Machine-learning estimates for possibly hypothetical materials (not calculations)

We ran ML-r2SCAN+rVV10 on Pb3SbBr3 (P21/m) and found that its first-order pressure coefficient of the electronic gap is -103 meV/GPa.
We ran ML-r2SCAN on Ba2CdCuGa2F14 (C2/c) (at 300 K) and found that its 90% quantile of the κ_L-weighted phonon frequency distribution is 162 1/cm.
We ran ML-r2SCAN on MgZrSi3O9 (P-6c2) and found that its wavenumber of the highest-lying longitudinal polar phonon is 1164 1/cm.
When the Sr-Ag-Au compound Sr₂AgAu₂ (No. 71) is calculated with ML-r2SCAN, the imaginary part of the dielectric constant due to interband transitions at 0.5 eV is 47.
When a neutral nitrogen monovacancy (V_N) in magnesium hafnium nitride MgHf₄N₆ (No. 10) is calculated with ML-r2SCAN, the net magnetic moment of the vacancy supercell relative to the pristine supercell is -0.001 μ_B.
When Cd5Ge4 (Pnma) is calculated with ML-PBEsol, the E is 62 GPa.
We ran ML-r2SCAN+U on the lanthanum neodymium manganese oxide La₃NdMn₄O₁₄ (No. 2) and found that its universal anisotropic index is 0.122.
When the indium hafnium selenide InHfSe (No. 129) is calculated with ML-r2SCAN, the ΔH_f (incl. SOC) is -0.84 eV per atom.